Machine-learning estimates for known or invented materials (not calculations).

ML-HSE06 + spin-orbit coupling gives the InAsP (P content 62.5%)/AlAsSb (Sb content 62.5%) heterojunction, coherently strained to (001)-oriented InAs (remark: this method failed a lab check) a VBM of InAs0.375P0.625 relative to AlAs0.375Sb0.625 of -0.22 eV.
ML-r2SCAN predicts that amorphous In39Zn26Sn18V17 oxide (remark: a learned potential made the glass) has a static dielectric constant ε0 of 16.3.
ML-r2SCAN predicts that TaN on BAs(110) has an interfacial energy of -0.19 J m-2.
ML-HSE06 gives Sn3Ag4Sr2Ge (P-4m2) a predicted energy gap of 0.00 eV.
ML-r2SCAN with HSE06 band edges predicts that 3C-SiC(100) with a La3In overlayer (remark: this method failed a lab check) has an Ec − EF at the interface of 0.44 eV.
ML-r2SCAN+rVV10 gives amorphous yttrium-boron (69 at.% Y and 31 at.% B, ρ = 2.512 g/cm³) (remark: a learned potential made the glass) a formation energy E_f of 0.03 eV/atom.
ML-r2SCAN predicts that LaSc5N4 (Ama2) has a r2SCAN plasma frequency of 2.76 eV.
ML-HSE06 + spin-orbit coupling gives MgS0.5625Te0.4375/MgSe0.75Te0.25 on In0.8125Al0.1875P(001) (remark: this method failed a lab check) a VBM of MgS0.5625Te0.4375 relative to MgSe0.75Te0.25 of 0.23 eV.
ML-r2SCAN predicts that non-crystalline Si21.9Ta7.2Y3.6O67.3 (remark: a learned potential made the glass) has an energy of formation of -3.01 eV/atom.
ML-r2SCAN+rVV10 with HSE06 band edges gives the Mg3NF3(100)/AlInN2(010) [wurtzite (10-10)] interface, coincidence cell 2 a VBM of Mg3NF3 relative to AlInN2 of -0.73 eV.
ML-HSE06, on the structure from r2SCAN+U gives Nb4GeMo2O14 (P1) a high-frequency dielectric constant (HSE06) of 5.87.
ML-r2SCAN predicts that HgAg4VP3O13 (Amm2) has an incompressibility of 73 GPa.
ML-r2SCAN+rVV10 predicts that Ba4GeSiS8 (Pmc21) has a hole mass of 2.14 m_e.
an ML model of the study of adsorption in HSE06+D4 (starting from r2SCAN's structures) gives a (010)-oriented surface of BeHg2Cu5Ge2Te10 (C2) an OH adsorption energy (HSE06+D4) of 0.12 eV.
ML-r2SCAN+U gives YCa2BaB3O9 (Cc) a direction-averaged coefficient of linear thermal expansion (CLTE) at room temperature of 10.7 10⁻⁶/K.
ML-DD-RSH-CAM gives O vacancy in RbAsP2O7 (C2) (remark: further charges may be stable) a trap level Et − Ev (+/0) of 3.70 eV.
ML-r2SCAN+rVV10 gives non-crystalline Hf26.7Sc8O65.3 (remark: a learned potential made the glass) a ρ of 8.41 g cm⁻³.
ML-HSE06 predicts that CoCdCs2O4 (I-4) has a high-frequency dielectric constant of 3.96.
ML-r2SCAN+rVV10 with HSE06 band edges gives Sb on Te's site in Mg3Te2Se (Cc) (remark: further charges may be stable) a trap level Et − Ev (0/-) of 1.32 eV.
ML-r2SCAN gives the (21-31) surface of CoPdAs (P-62m) a vacuum work function of 4.66 eV.
ML-r2SCAN gives MoBa2O5 (I4mm) a high-frequency dielectric constant of 3.44.
an ML model of a dielectric-dependent hybrid + spin-orbit coupling predicts that the Ca0.5Pb0.5SnO3/YScO3 heterojunction, coherently strained to (001)-oriented YScO3 (remark: this method failed a lab check) has a VBM of Ca0.5Pb0.5SnO3 relative to YScO3 of 0.69 eV.
ML-r2SCAN and HSE06 gives LiTe3RuO6 (R-3c) a static k value of 13.8.
ML-r2SCAN+rVV10 with HSE06 band edges gives the TiN(001)–CaCO3(10−14) interface an Ec − EF at the interface of 2.23 eV.
ML-r2SCAN predicts that amorphous Se58Ta42 oxide (remark: a learned potential made the glass) has an energy of formation of -2.11 eV/atom.
ML-r2SCAN gives crystalline Tl3Bi/Al2O3 (remark: a learned potential made the glass) a work per unit area to separate the interface without relaxation of 0.34 J m-2.
ML-r2SCAN predicts that an amorphous SiO2/HfO2 gate stack with 75% Po–25% Na oxide dipole layer (remark: a learned potential made the glass; this method failed a lab check; the HfO2 is largely crystalline) has a change in threshold voltage of -1.040 V.
ML-r2SCAN+rVV10 gives non-crystalline silicon-selenium (51 at.% Si and 49 at.% Se) (remark: a learned potential made the glass) a Young's modulus of 31.3 GPa.
ML-r2SCAN gives a (100)-oriented surface of Al2SiO5 (Cmcm) (from the bulk band edges) an ionization potential (IP) of 7.07 eV.
ML-HSE06, on the structure from r2SCAN predicts that TaGd2O5 (P-1) has a high-frequency dielectric constant (HSE06) of 4.81.
ML-r2SCAN predicts that BiTl4ScNa2F12 (Fm-3m) has a ΔEf of -2.76 eV/atom.
ML-GW (G₀W₀@r2SCAN) gives AsSeS (P2_1) a predicted energy gap of 2.40 eV.